* Cd4 Cl6 O13 Te6 in P-1, #2: ML-r2SCAN κL (avg., isotopically pure, 300 K, r2SCAN-BTE) 1.10 W/m-K